Estimated by a model fitted to DFT

Formula	Functional	Remark	Work of separation [J/m²]
Bi2S3(100)/Li3Sb(110) interface	surrogate r2SCAN+rVV10	-	0.62
PtCoO2(01-12)/Pb(100) interface	surrogate r2SCAN+rVV10	-	1.39
V6C5(0001)/LaAsTe(100) interface	surrogate r2SCAN+rVV10	this method failed a lab check: work of separation	1.42
CsAu(100)/cubic CdS(100) interface	surrogate r2SCAN+rVV10	-	1.38
Ni3S2(10-11)/LiZn(100) interface	surrogate r2SCAN+rVV10	-	1.77
TaNi3(001)/Ga2Te5(101) interface	surrogate r2SCAN+rVV10	this method failed a lab check: work of separation	2.64
Ir(100)/Pd3Sn(111) interface	surrogate r2SCAN+rVV10	-	4.02
Hf2Si(001)/OsSi(100) interface	surrogate r2SCAN+rVV10	this method failed a lab check: work of separation	5.55
Ti2GaC(0001)/ScSi(010) interface	surrogate r2SCAN+rVV10	-	2.86
WC(10-10)/BaMoO4(001) interface	surrogate r2SCAN+rVV10	this method failed a lab check: work of separation	0.49
TlBr(100)/CoAsS(010) interface	surrogate r2SCAN+rVV10	-	0.42
Cmce Ga(111) on Pnnm InS(010)	surrogate r2SCAN+rVV10	this method failed a lab check: work of separation	1.13
TmOI(001)/RbYS2(11-20) interface	surrogate r2SCAN+rVV10	-	0.27
InS(010)/CaCl2(110) interface	surrogate r2SCAN+rVV10	-	0.65
CaSe(100)/RbPrSe2(10-11) interface	surrogate r2SCAN+rVV10	-	0.31
Mg(10-10)/YGe(001) interface	surrogate r2SCAN+rVV10	-	1.52